AgMg₃Pd(PO₄)₃(010) surface [Imma]; an ML model of the study of adsorption in HSE06+D4 (starting from r2SCAN's structures); H adsorption energy (HSE06+D4): -0.47 eV
Y₃MgAlS₇(112̄0) surface [P6₃]; ML-RPBE; ΔE_H (RPBE): 0.84 eV